# Estimates from a network trained on simulations for known or invented materials

With ML-r²SCANh, we obtain for trigonal K₃(TeO₃)Br (space group P3m1) a volumetric mass density of 3.05 g cm⁻³.
Calculations on Ba3YSc2O9 (space group P3m1) with ML-r²SCAN+U yield a volumetric mass density of 5.41 g cm⁻³.
With ML-DFT-r2SCAN, we obtain for orthorhombic ZrSn₂ (space group Fddd) a volumetric mass density of 7.86 g cm⁻³.
Calculations on triclinic SrTb₂InCuTe₄S₂ (space group P1̄) with ML-DFT-r2SCAN yield a volumetric mass density of 6.02 g cm⁻³.